ML estimates for possibly hypothetical materials.

ordered FeGe0.125Si0.875 [P-1], (001) facet
functional: ML-DFT-r2SCAN
vacuum work function: 4.53 eV

Pt-Cu compound Pt4Cu5 [I4/mmm], (112) facet
functional: ML-r2SCAN+rVV10
vacuum work function: 5.13 eV

Nb3Au2TlC2 [P3m1], (11-21) surface
functional: ML-r2SCAN+rVV10
vacuum work function: 4.13 eV

UAsSb [P4/nmm], (101) surface
functional: ML-DFT-r2SCAN
vacuum work function: 4.71 eV

holmium rhenium hydride Ho2ReH6 [Fm-3m], (331) facet
functional: ML-DFT-r2SCAN
vacuum work function: 2.64 eV

palladium technetium antimonide PdTc2Sb [Fm-3m], (211) facet
functional: ML-r2SCAN+rVV10
vacuum work function: 4.57 eV

ScNa2 [I4/mmm], (110) surface
functional: ML-r2SCAN+rVV10
vacuum work function: 2.98 eV

Rh-Ir-Sn compound Rh2IrSn4 [R-3m], (10-11) facet
functional: ML-DFT-r2SCAN
vacuum work function: 4.40 eV

calcium platinum phosphide CaPt5P [P4/mmm], (312) facet
functional: ML-DFT-r2SCAN
vacuum work function: 4.39 eV

Sr-Mg-Pd-Ga compound SrMgPd2Ga4 [R-3m], (01-18) facet
functional: ML-DFT-r2SCAN
vacuum work function: 3.80 eV

ruthenium arsenide RuAs3 [Im-3], (310) facet
functional: ML-DFT-r2SCAN
vacuum work function: 4.84 eV

Mg-Cu-Ni-Bi compound Mg3Cu2Ni5Bi5 [F-43m], (110) facet
functional: ML-DFT-r2SCAN
vacuum work function: 4.20 eV

manganese aluminum boride Mn6AlB2 [Immm], (103) facet
functional: ML-DFT-r2SCAN
vacuum work function: 4.38 eV

titanium vanadium telluride Ti2VTe4 [C2/m], (20-1) facet
functional: ML-DFT-r2SCAN
vacuum work function: 4.49 eV

P2CsCd3 [P63/mmc], (10-10) surface
functional: ML-DFT-r2SCAN
vacuum work function: 2.84 eV

U2W2C3 [C2/m], (001) surface
functional: ML-DFT-r2SCAN
vacuum work function: 3.82 eV